crystal; space group; case; method; remark; result
Si–La–B–O glass (23.3 at.% Si, 6.7 at.% La, 5.3 at.% B and 64.7 at.% O); -; -; ML-r2SCAN+rVV10; a learned potential made the glass; Young's modulus (Y) 59 GPa
amorphous Ge12Se57Te31; -; -; ML-r2SCAN+rVV10; a learned potential made the glass; formation energy per atom 0.00 eV per atom
olivine lithium cobalt arsenate; -; 300 K; ML-r2SCAN+U; -; monoisotopic lattice thermal conductivity 2.84 W/m·K
La3Se4/GaAs(110) interface; -; -; ML-DFT-r2SCAN; -; interfacial energy γ 0.63 J/m²
Ta–Sr–Hf–O glass (25.8 at.% Ta, 3.95 at.% Sr, 0.61 at.% Hf and 69.65 at.% O); -; -; ML-r2SCAN+rVV10; a learned potential made the glass; Young's modulus (Y) 86 GPa
amorphous Hf51Sc30Sr12Ti7 oxide; -; -; ML-r2SCAN with HSE06's shift; "a learned potential made the glass; this method failed a lab check"; predicted optical band gap (Tauc) 4.66 eV
MoBaF7; P21/c; -; ML-DFT-HSE06; -; predicted energy gap 2.17 eV
Hg2MgAs2; P42/nmc; -; ML-r2SCAN+rVV10; -; bulk modulus B 52 GPa
Al2GeI8; C2/m; Ga_Al; an ML model of the study of a defect (r2SCAN+rVV10, against HSE06's band edges, with one trapped carrier's self-interaction removed); further charges may be stable; formation energy of the defect with the Fermi level at mid-gap, under growth conditions that favour it 0.12 eV
Si–Ta–O glass (28 at.% Si, 4.6 at.% Ta and 67.4 at.% O); -; -; an ML model of a learned potential; -; ρ_mass 2.88 g/cc
CaAlCuTe6Se2O; P21/c; -; ML-DFT-r2SCAN; -; hole effective mass m_p* 0.70 m_e
Cu; Fm-3m; dilute Rh solute; ML-DFT-r2SCAN; -; solution energy relative to the elemental solute 0.00 eV
Cd2Ti3O8; P63mc; interstitial H; ML-r2SCAN with HSE06 band edges; further charges may be stable; E(+1/0) - E_VBM 3.58 eV
β-Al1.25Ga0.75O3/β-Al1.25In0.25Ga0.5O3 on β-Al1.25Ga0.75O3(−201); -; -; an ML model of a dielectric-dependent hybrid + SOC; this method failed a lab check; conduction band discontinuity ΔE_c (positive if higher in β-Al1.25In0.25Ga0.5O3) -0.37 eV
Sc4AgIn2Ga; P63mc; (10-13) surface; ML-DFT-r2SCAN; -; surface energy per unit area 1.31 J/m²
Sn–In–Ga–Ge–O glass (12.3 at.% Sn, 8.7 at.% In, 7.9 at.% Ga, 7.2 at.% Ge and 63.9 at.% O); -; -; ML-DFT-r2SCAN; a learned potential made the glass; low-frequency dielectric constant 13.2